Output of a DFT surrogate for real and hypothetical materials (not first-principles results)

LaTiGeBi3O10 in Ia-3, #206 by ML-r2SCAN (remark: without LO-TO splitting) -> highest phonon wavenumber at q = 0 (without LO–TO splitting) 721 cm-1
TmAg2B2 in F-43m by ML-r2SCAN (remark: without LO-TO splitting) -> highest phonon wavenumber at q = 0 (without LO–TO splitting) 921 cm-1
VAsO4 in P-1, #2 by ML-r2SCAN (remark: without LO-TO splitting) -> highest phonon wavenumber at q = 0 (without LO–TO splitting) 943 cm-1
SrSnAs2 in Fdd2, #43 by ML-r2SCAN (remark: without LO-TO splitting) -> highest phonon wavenumber at q = 0 (without LO–TO splitting) 235 cm-1